Crystal, Symmetry, Method, Debye temp. [K]
W4Mo3Cr, P4/mmm, ML-DFT-r2SCAN, 414